Estimates from a network trained on simulations for materials that may not exist

Task: estimate the ML-r²SCAN+rVV10 result for the (010) surface of LiCsSb2Se4 in P-1.
Answer: E_surf 0.23 J m-2

Q: What does ML-HSE06 give for MgU₈ZnBi₆Ru₈O₈ in No. 139?
A: The predicted band gap is 0.00 eV.

Q: What does an ML model of a learned potential give for amorphous Ge54Ta30Y16 oxynitride with 40% N?
A: The ρ is 5.66 g/cm^3.

Q: What does ML-r²SCAN give for the (12-1) surface of Sc2CoAlRuSb in P21/m?
A: The ΔE_O* (r2SCAN) is -2.30 eV.